Estimated by a model fitted to DFT

Crystal & Method & Remark & Result \\
\hline
Ce(001) bonded to Ta-ended ε-TaN-structured TaN(0001) & ML-estimated r²SCAN+rVV10 & this method has passed no lab check, and failed one on pairs that react & interfacial cleavage energy 4.1 J/m^2 \\
CdSe(11$\bar{2}$0) (P6$_3$mc)/ZnSiN$_2$(010) (Pna2$_1$) & ML-estimated r²SCAN+rVV10 & - & work of separation (WoS) 0.9 J/m^2 \\
I41/a SrZnF4(112) on P63/m Si3N4(10-10) & ML-estimated r²SCAN+rVV10 & - & work of separation (WoS) 2 J/m^2 \\
ZrNi$_3$(10$\bar{1}$0) (P6$_3$/mmc)/MoTe$_2$(001) (P2$_1$/m) & ML-estimated r²SCAN+rVV10 & - & work of separation (WoS) 1.6 J/m^2 \\
WC(10$\bar{1}$0) (P$\bar{6}$m2)/GaO$_2$H(100) (Pnma) & ML-estimated r²SCAN+rVV10 & this method failed a lab check: work of separation & work of separation (WoS) 0.9 J/m^2 \\
Pm-3m AuZn(110) on P4/nmm BaZrN2(001) & ML-estimated r²SCAN+rVV10 & this method failed a lab check: work of separation & work of separation (WoS) 1.1 J/m^2 \\
Pt$_2$Si(101) (I4/mmm)/Ru(10$\bar{1}$0) (P6$_3$/mmc) & ML-estimated r²SCAN+rVV10 & - & work of separation (WoS) 3.6 J/m^2 \\
TiN(001) bonded to Ca-ended CaSnO$_3$(010) & ML-estimated r²SCAN+rVV10 & this method failed a lab check: a work of adhesion's change between two substrates & interfacial cleavage energy 1.4 J/m^2 \\
MoP(10$\bar{1}$0) (P$\bar{6}$m2)/Mg(0001) (P6$_3$/mmc) & ML-estimated r²SCAN+rVV10 & - & work of separation (WoS) 2.1 J/m^2 \\
Fe(110) bonded to Nb$_2$C(0001) & ML-estimated r²SCAN+rVV10 & this method has passed no lab check, and failed one on pairs that react & interfacial cleavage energy 5.1 J/m^2 \\
CuAl(10$\bar{1}$) (C2/m)/Ag(110) (Fm$\bar{3}$m) & ML-estimated r²SCAN+rVV10 & - & work of separation (WoS) 2.5 J/m^2 \\
Sr(111) bonded to SrVO$_3$(110) & ML-estimated r²SCAN+rVV10 & this method has passed no lab check, and failed one on pairs that react & interfacial cleavage energy 1.5 J/m^2 \\